formula; symmetry; case; theory; remark; result
non-crystalline 43.4SiO₂·42.3ZnO·6.9Ga₂O₃·7.4Al₂O₃; -; -; ML-r²SCAN; a learned potential made the glass; ε(0) 8
Mg₂Ga₂SeS₄; P3̄m1; Se-site As, growth conditions giving the lowest defect formation energy; ML-r2SCAN with HSE06 band edges; further charges may be stable; defect formation enthalpy with the Fermi energy at midgap 0.7 eV
HgScBiS₄; Pnma; -; ML-r²SCAN; -; electron band mass 0.7 m_0
amorphous Hf49Ti24B18Al9 oxide; -; -; ML-r2SCAN with HSE06's shift; "a learned potential made the glass; this method failed a lab check"; predicted Tauc gap 4.3 eV
double perovskite strontium iron niobate; I4/m; (301) face, from the bulk band edges; ML-HSE06; -; IP 6.7 eV
ScMgZrPd; P4mm; -; ML-r2SCAN, quasi-harmonic to first order; -; r2SCAN-calculated average linear thermal expansivity at T = 300 K 12 10⁻⁶/K
Ca₉Ga₄; I4/m; -; ML-r²SCAN; -; bulk modulus B0 28 GPa
Mg5Se; C2/m; -; ML-HSE06; -; predicted VBM–CBM gap 0.0 eV
Mg₈Ga₂Sn; C2/m; (010) face; ML-r²SCAN; -; surface energy σ 0.7 J m⁻²
ZnTaO₃F; P1̄; Zn-site Cd; ML-r2SCAN with HSE06 band edges; further charges may be stable; (+/0) charge transition level above the VBM 1.2 eV
AlIn2Sb3Au3; F-43m; -; ML-r²SCAN; -; predicted VBM–CBM gap 0.0 eV
Cs₂LiAl₃F₁₂; R3̄m; -; ML-r²SCAN; -; electron band mass 0.5 m_0
La₂SnO₅; C2/c; La vacancy migration, ion charge: 1, path: the easiest; ML-r2SCAN on a learned potential's paths; -; activation barrier for hopping 1.9 eV
non-crystalline 46ZnO·23SiO₂·18PbO·13MgO; -; -; ML-r2SCAN with HSE06's shift; "a learned potential made the glass; this method failed a lab check"; predicted Tauc gap 3.5 eV
Ti₂HfO₆; P4₂/mnm; -; ML-DD-r2SCANH with spin-orbit coupling; -; predicted VBM–CBM gap 4.1 eV
KBiF₄; P4/mmm; -; ML-r²SCAN; -; hole effective mass mh* 3.2 m_0
cubic AlAs(111)A covered by orthorhombic SrSn(010); -; -; ML-r2SCAN+rVV10; this method failed a lab check; W_sep 1.0 J m⁻²
CaAl2P2Te; R3m; Mg on Al's site; ML-r2SCAN+rVV10 with HSE06 band edges; further charges may be stable; (0/-) charge transition level above the VBM 0.1 eV
Hf₄Pd₃Se; Im3̄m; (110) face; ML-r2SCAN+rVV10; -; surface energy σ 1.5 J m⁻²
a-Ta₅₆Ga₂₀Zr₁₄Sc₁₀; -; -; ML-r²SCAN; "a learned potential made the glass; the modulus is about 15% above a fully relaxed glass's"; Young's modulus E 115 GPa
LaAu2YAl; I-4m2; -; ML-r²SCAN; -; ħω_p 3.7 eV
amorphous Co53Li47 oxynitride with 21% N; -; -; ML-r2SCAN+rVV10; a learned potential made the glass; Young's modulus E 85 GPa
gold; Fd3̄m; single tellurium impurity atom; ML-r²SCAN; -; heat of solution ΔH_sol from the pure element 0.9 eV
interface of PbTi₀.₇₅Sn₀.₂₅O₃ with LaScO₃ on a (001) PbSn₀.₅Ti₀.₅O₃ substrate; -; -; an ML model of a dielectric-dependent hybrid + SOC; this method failed a lab check; conduction band offset (second layer relative to the first layer) 2.7 eV